These calculated values have been blurred a little, so none is exact

{"compound": "baddeleyite-type HfO2", "system": "(Sr(Hf) + V(O)) complex", "method": "approximate HSE06 hybrid DFT", "remark": "the host may rearrange around Sr_Hf–v_O(+2); a lower state of Sr_Hf–v_O(+2) may be missing; the host may rearrange around Sr_Hf(0)", "pairing energy (Sr(Hf)^{0} + V(O)^{2+} -> (Sr(Hf)-V(O))^{2+}, > 0 is attractive) [eV]": 1.04}